Estimated by a model fitted to DFT

a film of CdSnAs<sub>2</sub>(110) (I-42d) on MnO<sub>2</sub>(100) (P4<sub>2</sub>/mnm) was studied in ML-estimated r2SCAN+rVV10, where its work of separation equals 1.15 J/m². Within ML-estimated r2SCAN+rVV10, P4/mcc NbTe4(111) on P63/mmc Lu(0001) is found to have a work of separation of 2.61 J/m². a film of Ni<sub>3</sub>Se<sub>2</sub>(10-11) (R32) on HgPo(110) (Fm-3m) was studied in ML-estimated r2SCAN+rVV10, where its work of separation equals 0.99 J/m². Within ML-estimated r2SCAN+rVV10, a film of Zr<sub>3</sub>Te(100) (I-4) on KF(100) (Fm-3m) (remark: this method failed a lab check: work of separation) is found to have a work of separation of 0.63 J/m². Cmcm Fe3Al2Si4(021) on I4/mmm WSi2(001) was studied in ML-estimated r2SCAN+rVV10, where its work of separation equals 3.23 J/m². a film of PtGe<sub>2</sub>(101) (Pnnm) on Nb<sub>2</sub>AlC(0001) (P6<sub>3</sub>/mmc) was studied in ML-estimated r2SCAN+rVV10, where its work of separation equals 3.94 J/m². the SrO(110)–Cu(111) interface was studied in ML-estimated r2SCAN+rVV10 (remark: this method failed a lab check: a work of adhesion's change between two substrates), where its work of separation equals 1.26 J/m². a film of ErAs(100) (Fm-3m) on MnAl(001) (P4/mmm) was studied in ML-estimated r2SCAN+rVV10, where its work of separation equals 2.53 J/m². Within ML-estimated r2SCAN+rVV10, a film of Co<sub>2</sub>MnSn(111) (Fm-3m) on HfMo<sub>2</sub>(111) (Fd-3m) is found to have a work of separation of 5.13 J/m². Within ML-estimated r2SCAN+rVV10, a film of W<sub>2</sub>B(211) (I4/mcm) on Ag<sub>2</sub>F(10-10) (P-3m1) is found to have a work of separation of 2.43 J/m². a film of Ni(110) (Fm-3m) on AuZn(100) (Pm-3m) was studied in ML-estimated r2SCAN+rVV10, where its work of separation equals 3.82 J/m². a film of TiSb<sub>2</sub>(101) (I4/mcm) on Nb<sub>4</sub>N<sub>5</sub>(100) (I4/m) was studied in ML-estimated r2SCAN+rVV10, where its work of separation equals 1.86 J/m². the B-terminated VB<sub>2</sub>(0001)–CuZn(110) interface was studied in ML-estimated r2SCAN+rVV10 (remark: this method has passed no lab check, and failed one on pairs that react), where its work of separation equals 3.09 J/m². Within ML-estimated r2SCAN+rVV10, a film of WC(11-20) (P-6m2) on CaS(100) (Fm-3m) (remark: this method failed a lab check: work of separation) is found to have a work of separation of 1.19 J/m². a film of NiSi<sub>2</sub>(110) (Fm-3m) on Li<sub>3</sub>Sb(110) (Fm-3m) was studied in ML-estimated r2SCAN+rVV10 (remark: this method failed a lab check: work of separation), where its work of separation equals 1.06 J/m². Within ML-estimated r2SCAN+rVV10, P-6m2 ZrTe(11-20) on P63/mmc Mg(10-11) is found to have a work of separation of 1.23 J/m². a film of Ca(100) (Fm-3m) on Zr<sub>3</sub>Te(100) (I-4) was studied in ML-estimated r2SCAN+rVV10, where its work of separation equals 1.7 J/m². a film of ZrC(100) (Fm-3m) on IrF<sub>3</sub>(10-14) (R-3c) was studied in ML-estimated r2SCAN+rVV10 (remark: this method failed a lab check: work of separation), where its work of separation equals 2.72 J/m². a film of ScNi<sub>2</sub>(100) (Fd-3m) on TiSi(110) (Pnma) was studied in ML-estimated r2SCAN+rVV10, where its work of separation equals 3.38 J/m². a film of NiSb(10-10) (P6<sub>3</sub>/mmc) on TiB<sub>2</sub>(0001) (P6/mmm) was studied in ML-estimated r2SCAN+rVV10, where its work of separation equals 3.27 J/m². Within ML-estimated r2SCAN+rVV10, a film of YGa<sub>2</sub>(10-11) (P6/mmm) on InSe(0001) (P-6m2) (remark: this method failed a lab check: work of separation) is found to have a work of separation of 0.51 J/m². a film of NbO(100) (Pm-3m) on Pt<sub>2</sub>Si(112) (I4/mmm) was studied in ML-estimated r2SCAN+rVV10, where its work of separation equals 3.63 J/m². Within ML-estimated r2SCAN+rVV10, a film of La(111) (Fm-3m) on B<sub>13</sub>C<sub>2</sub>(0001) (R-3m) is found to have a work of separation of 3.84 J/m². Within ML-estimated r2SCAN+rVV10, R-3m Sb2Te3(0001) on C2/m AlNbO4(20-1) is found to have a work of separation of 0.22 J/m². Within ML-estimated r2SCAN+rVV10, a film of VTc(110) (Pm-3m) on CuInSe<sub>2</sub>(101) (I-42d) (remark: this method failed a lab check: work of separation) is found to have a work of separation of 2.35 J/m². a film of NbSi<sub>2</sub>(10-10) (P6<sub>2</sub>22) on Ag(111) (Fm-3m) was studied in ML-estimated r2SCAN+rVV10, where its work of separation equals 2.14 J/m². a film of Sc<sub>5</sub>Ge<sub>3</sub>(10-10) (P6<sub>3</sub>/mcm) on Gd<sub>2</sub>BiO<sub>2</sub>(103) (I4/mmm) was studied in ML-estimated r2SCAN+rVV10, where its work of separation equals 2.37 J/m². Within ML-estimated r2SCAN+rVV10, Fm-3m TbAs(100) on P-3m1 SrMg2Bi2(0001) (remark: this method failed a lab check: work of separation) is found to have a work of separation of 0.87 J/m². a film of Nb<sub>6</sub>C<sub>5</sub>(110) (C2/m) on Sr(0001) (P6<sub>3</sub>/mmc) was studied in ML-estimated r2SCAN+rVV10, where its work of separation equals 2.18 J/m². Within ML-estimated r2SCAN+rVV10, a film of ThSe(100) (Fm-3m) on NbAu<sub>2</sub>(10-11) (P6/mmm) is found to have a work of separation of 2.3 J/m². P63/mmc Ho(10-10) on Cmcm NiB(010) was studied in ML-estimated r2SCAN+rVV10, where its work of separation equals 3.4 J/m². a film of HoTl(100) (Pm-3m) on Cr<sub>5</sub>B<sub>3</sub>(001) (I4/mcm) was studied in ML-estimated r2SCAN+rVV10, where its work of separation equals 4.26 J/m².